Cs3Cr2Br9 (cesium chromium bromide) (space group P63/mmc), (0001) facet / ML-RPBE / DFT (RPBE) adsorption energy for H*: 0.72 eV